hexagonal Y(OH)3 in P63/m by ML-r²SCAN → electron effective mass 0.59 m_e
hafnium titanium aluminum lanthanum oxide glass (Ti/(Hf+Ti+Al+La) = 0.26, Al/(Hf+Ti+Al+La) = 0.21, La/(Hf+Ti+Al+La) = 0.09) by ML-r2SCAN with HSE06's shift (remark: a learned potential made the glass; this method failed a lab check) → predicted Tauc gap 4.38 eV
hexagonal LaNi6Si4 in P-6m2, (20-21) surface by ML-RPBE → adsorption energy of H by RPBE -0.63 eV
amorphous Ni48Co32B20 by ML-r²SCAN (remark: a learned potential made the glass; the modulus is about 15% above a fully relaxed glass's) → Young's modulus 148 GPa